Estimates, from a fitted model

ML-estimated formation enthalpy [eV/atom]
Ti2Rh3: -0.76
Sr3Pd: -0.36
S3V2: -1.12
Li0.736Na0.184Ga2O4: -2.23
Na7O: -0.46
YCo3As3: -0.62
LaO2: -3.27
CuIr4: 0.04
CsBiF4: -2.61
CoAg6As2I2O12: -0.79
BiNb(PbO3)2: -1.80
YLuMn5Zn2: -0.19
CaH6SeO7 [Cc]: -1.38
Sb7S10: -0.29
SbSe: -0.23
Al3Rh5 [Pbam]: -0.84
Sr3Nb2O8: -3.19
Pt5Sb2: -0.36
BaSe4O13: -1.06
Gd5Ir3: -0.69
NbGa1.8Pd0.2: -0.40
Y3Sb: -0.72
Mg4Si2NiMoO12: -2.72
In3HgI10: -0.53
BaGa3P3CN8: -0.70
K3SrH5: -0.39
Ga2CuO4: -1.85
Rb2NaNdCl6: -2.43
Pr5N3: -1.22
EuZn2: -0.34
Tl2Ti2O7: -2.14
As0.821Li15.599Si4: -0.32